At the ML-r2SCAN+rVV10 on a learned potential's paths level, Al hopping between interstitial positions in cubic ordered Al₀.₇₅Ga₀.₂₅Sb [P4̄3m, No. 215] (ion charge: 3, path: the easiest) shows a migration barrier of 0.79 eV.
According to ML-r2SCAN+rVV10 with HSE06 band edges, Pm-3m ScAl3(110) on R-3c Al2O3(0001) (remark: this method failed a lab check) has a barrier height ΦBn of 3.57 eV.
At the ML-r2SCAN+rVV10 with HSE06 band edges level, Ta (110)/La-terminated La₂SiO₅ (010) (X1 oxyorthosilicate type) shows a barrier height ΦBn of 1.79 eV.
At the ML-r2SCAN+U level, Mn3PdO8 [R-3m] shows a ΔHf of -1.41 eV atom⁻¹.
According to ML-DFT (r2SCAN), rhombohedral BaCa₂Al₆Cu₂₇ [R3, No. 146] has a shear modulus G of 42.8 GPa.
According to ML-r2SCAN+rVV10 with HSE06 band edges, 1L MoSe₂ on a Nb₂CS₂ electrode (remark: this method failed a lab check) has a barrier height ΦBn of 1.64 eV.
At the ML-DFT (r2SCAN) level, rhombohedral Ti₂Ir₄BeZn [R3̄m, No. 166] shows a plasma frequency of 1.72 eV.
At the ML-r2SCAN+rVV10 with HSE06 band edges level, Ir (111)/In₂O₃ (0001) (corundum structure) shows a barrier height ΦBn of 0.42 eV.
At the ML-DFT (r2SCAN) level, the Ni–Sn antisite pair in orthorhombic LaNiSn₂ [Cmcm, No. 63] (charge: 0) shows an energy required to interchange two atoms on nearby lattice sites of 1.54 eV.
At the ML-DFT (r2SCAN) level, Ba4Sr20Ag3Pt3 [Pnma] shows an incompressibility of 15.3 GPa.
According to ML-hybrid DFT (HSE06), MgAl2Te4 [Amm2] has an estimated E_gap of 1.43 eV.
According to ML-DFT (r2SCAN), a (101̄7)-oriented surface of rhombohedral InMo₆Se₈ [R3̄, No. 148] has a surface energy per unit area of 0.33 J/m².
According to ML-DFT (r2SCAN), NiTc on amorphous Al2O3 (remark: a learned potential made the glass) has an unrelaxed work of adhesion of 1.72 J/m².
According to ML-r2SCAN+rVV10, 1L h-BN on an Ir (100) electrode has a rigid work of separation of 0.50 J/m².
At the ML-DFT (r2SCAN) level, amorphous Te₀.₅₈Y₀.₂₉Al₀.₁₃O₁.₀₇N₀.₄₈ (remark: a learned potential made the glass) shows a formation energy per atom (ΔEf) of -1.77 eV atom⁻¹.
At the ML-DFT (r2SCAN) level, orthorhombic TiCu₃ [Pmmm, No. 47] shows a room-temperature resistivity of 22.9 uOhm cm.
At the ML-DFT (r2SCAN) level, Cs2NaRhF6 [Fm-3m] shows an average electron effective mass of 2.8 m_e.
According to an ML model of the study of a defect (r2SCAN, against HSE06's band edges, with one trapped carrier's self-interaction removed), a Cs-for-Ba substitution in hexagonal BaO [P6₃/mmc, No. 194] (remark: further charges may be stable) has a defect formation energy at mid-gap under the most favorable growth conditions of -0.30 eV.
According to ML-r2SCAN+U, trigonal NaBiMnCl₆ [P3̄1c, No. 163] has a valence-band hole effective mass of 8.8 m_e.
According to ML-r2SCAN+rVV10, amorphous SiO₂-doped B₂O₃ (18.2 mol% SiO₂) (remark: a learned potential made the glass) has a formation energy per atom (E_form) of -2.60 eV atom⁻¹.
At the ML-HSE06 + spin-orbit coupling level, In0.5Ga0.5P/In0.6875Ga0.3125As0.5P0.5 on GaAs(001) (remark: this method failed a lab check) shows a conduction band offset of In₀.₆₈₇₅Ga₀.₃₁₂₅As₀.₅P₀.₅ with respect to In₀.₅Ga₀.₅P of -0.44 eV.
At the ML-r2SCAN+rVV10 level, triclinic (C₆H₈N₂)(C₆Cl₂F₄) [P1̄, No. 2] shows an average electron effective mass of 4.7 m_e.
At the ML-HSE06 with spin-orbit coupling where it matters, over all directions level, hexagonal Pt₃Ni₂O₈ [P6₃mc, No. 186] shows an average electron effective mass of 1.58 m_e.
According to ML-r2SCANh, triclinic Mg₂SnGeN₄ [P1̄, No. 2] has an ε∞ of 4.86.